Output of a DFT surrogate for possibly hypothetical materials (not calculations):

Calculations on Ca0.5Pb0.5SnO3/BaTiO3 on PbTiO3(001) with an ML model of a dielectric-dependent hybrid + spin-orbit coupling (remark: this method failed a lab check) yield a valence band offset Ev(Ca₀.₅Pb₀.₅SnO₃) − Ev(BaTiO₃) of 0.53 eV.
With ML-DFT (r2SCAN), we obtain for the Ir impurity in Mo at T = 700 K a ΔG_seg at grain boundaries of -1.26 eV.